Estimates, from a fitted model

compound | ML-estimated volume per atom [Å³/atom]
AgHg3SbSe6 26.5
LiYSe2 23.3
Cu1 Ho2 K1 Te4 30.6
F11 Ni1 Rb1 Zr2 15.18
KYIr2O6 12.38
In1 Lu1 O4 12.08
Tb₃Ga₂H₆C₆Br₄ 16.85
CsSm2TeO6 15.78
Cu5 Na2 O14 Si4 11.65
C4 N4 Se1 16.03
Gd1 Ni4 Rh1 14.11
As1 Cl2 N1 (P1̄, no. 2) 23.9
AgCl₀.₉Br₀.₁ 21.8
Li3H5SiO6 9.05
Br6 Ge1 K2 (Fm3̄m, no. 225) 31.2
F4 H2 K2 Mo1 O3 (P2₁2₁2₁, no. 19) 14.33